Estimated by a model fitted to DFT

| Crystal | Method | Remark | Ideal work of separation [J m⁻²] |
|---|---|---|---|
| tetragonal HfH₂(101) on top of body-centered tetragonal In(001) | ML-estimated r2SCAN+rVV10 | - | 1.49 |
| Pb(111)/W-terminated W₂B(001) | ML-estimated r2SCAN+rVV10 | this method has passed no lab check, and failed one on pairs that react | 2.57 |
| orthorhombic RuSb₂(110) on top of cubic BP(110) | ML-estimated r2SCAN+rVV10 | - | 1.88 |
| NiAs-type RhTe(10-10) on top of CsCl-type PrCd(100) | ML-estimated r2SCAN+rVV10 | - | 2.64 |
| Pnma PdSi(011) on Fm-3m Au(111) | ML-estimated r2SCAN+rVV10 | - | 2.44 |
| cubic LaRu₂(111) on top of cubic Mg₂Sn(111) | ML-estimated r2SCAN+rVV10 | this method failed a lab check: work of separation | 2.06 |
| hexagonal PdTe(10-10) on top of cubic CaSe(100) | ML-estimated r2SCAN+rVV10 | this method failed a lab check: work of separation | 0.4 |
| monoclinic As₂Te₃(001) on top of cubic BaO(100) | ML-estimated r2SCAN+rVV10 | - | 0.57 |
| orthorhombic PtSi(100) on top of cubic Fe(100) | ML-estimated r2SCAN+rVV10 | - | 3.96 |
| cubic TiRu(111) on top of CaCu5-type YCo₅(0001) | ML-estimated r2SCAN+rVV10 | - | 4.27 |
| tetragonal Ni₃P(101) on top of rhombohedral SnSb₂Te₄(0001) | ML-estimated r2SCAN+rVV10 | this method failed a lab check: work of separation | 1.13 |
| hexagonal Ti₂InN(0001) on top of tetragonal Pt₃Ge(211) | ML-estimated r2SCAN+rVV10 | - | 5.23 |
| β′-NbRu(101) on top of pyrochlore La₂Zr₂O₇(110) | ML-estimated r2SCAN+rVV10 | this method failed a lab check: work of separation | 1.35 |
| β-WP₂(010) on top of hexagonal Mo₂GaC(0001) | ML-estimated r2SCAN+rVV10 | - | 3.56 |
| P6/mmm ThIr5(0001) on P21/m HfSe3(001) | ML-estimated r2SCAN+rVV10 | this method failed a lab check: work of separation | 2.07 |
| zinc-blende BeTe(111)B on top of tetragonal BaTe₃(100) | ML-estimated r2SCAN+rVV10 | - | 0.36 |